# Learned estimates of DFT results for materials that may not exist (not simulated directly)

With ML-HSE06 with spin-orbit coupling where it matters, averaged at 300 K, over all directions, we obtain for Ca2KSbO (P4/mmm) an average hole effective mass (HSE06) of 0.239 m_0.
Calculations on LiK7Cs7F15 (P2_1/m) with ML-r²SCAN yield a hole effective mass mp* of 6.8 m_0.
Calculations on AgZrNa3O4 (Pnma) with ML-r²SCAN yield a hole effective mass mp* of 5.6 m_0.
With ML-r²SCAN, we obtain for RuInZr2Na4Ra2O12 (P-1) a hole effective mass mp* of 8.7 m_0.
Calculations on NpCoCa2O6 (P2_1/c) with ML-r2SCAN+U yield a hole effective mass mp* of 4.4 m_0.
With ML-r²SCAN, we obtain for VNbO5 (P2_1/c) a hole effective mass mp* of 3.7 m_0.
Calculations on Tl3SbSc2S6 (C2/m) with ML-r²SCAN yield a hole effective mass mp* of 0.47 m_0.
Calculations on BSbO4 (C2/c) with ML-r²SCAN yield a hole effective mass mp* of 3.4 m_0.
With ML-r²SCAN, we obtain for Rh2Bi3NaO8 (P-3m1) a hole effective mass mp* of 2.69 m_0.
Calculations on Cs2Cd3Br8 (C2/m) with ML-r2SCAN+rVV10 yield a hole effective mass mp* of 5.5 m_0.
Calculations on Zn3K2O4 (C2/c) with ML-r²SCAN yield a hole effective mass mp* of 2.25 m_0.
Calculations on Ca3MgGeIrO9 (I-42m) with ML-r²SCAN yield a hole effective mass mp* of 3.9 m_0.